Surrogate-model predictions

1. trigonal Sb2Te(0001) on top of hexagonal Cr2AlC(0001): ML-r²SCAN+rVV10 work of separation 2.38 J/m²
2. cubic YSe(100) on top of perovskite KMgH3(110): ML-r²SCAN+rVV10 (remark: this method failed a lab check: work of separation) work of separation 0.94 J/m²
3. Cmcm TiSi2(010) on P4/nmm Ta2Se(001): ML-r²SCAN+rVV10 work of separation 1.16 J/m²
4. P4/mmm NbIr(110) on Fd-3m YPt2(110): ML-r²SCAN+rVV10 work of separation 4.04 J/m²
5. Fm-3m Co2MnSi(110) on Pm-3m ScRh3(100): ML-r²SCAN+rVV10 work of separation 4.5 J/m²
6. cubic LaMg2(110) on top of cubic FeNi3(110): ML-r²SCAN+rVV10 work of separation 3.27 J/m²
7. L12 ScRh3(100) on top of tetragonal AgGaS2(101): ML-r²SCAN+rVV10 (remark: this method failed a lab check: work of separation) work of separation 2.42 J/m²
8. trigonal Cs2PtC2(10-10) on top of monoclinic Mg3P2O8(011): ML-r²SCAN+rVV10 work of separation 0.29 J/m²
9. hexagonal ZnS(0001)B on top of cubic BaF2(111): ML-r²SCAN+rVV10 work of separation 0.37 J/m²
10. hexagonal Zr5Al3C(10-11) on top of rhombohedral Sr2NI(10-14): ML-r²SCAN+rVV10 (remark: this method failed a lab check: work of separation) work of separation 1.58 J/m²
11. Mo(110)/N-terminated TaN(11−21) (ε-TaN structure): ML-r²SCAN+rVV10 (remark: this method has passed no lab check, and failed one on pairs that react) work of separation 3.77 J/m²
12. tetragonal Y2BiO2(101) on top of bcc Nb(110): ML-r²SCAN+rVV10 work of separation 2.08 J/m²
13. Fm-3m Au(110) on R-3c AlF3(01-12): ML-r²SCAN+rVV10 (remark: this method failed a lab check: work of separation) work of separation 0.35 J/m²
14. Pb(111)/Zr-terminated SrZrO3(010) (orthorhombic perovskite type): ML-r²SCAN+rVV10 (remark: this method failed a lab check: a work of adhesion's change between two substrates) work of separation 0.62 J/m²
15. Pnma PtGe(001) on I222 Ag2BaSnSe4(010): ML-r²SCAN+rVV10 (remark: this method failed a lab check: work of separation) work of separation 0.75 J/m²
16. tetragonal HfH2(112) on top of orthorhombic V6Si5(010): ML-r²SCAN+rVV10 work of separation 3.11 J/m²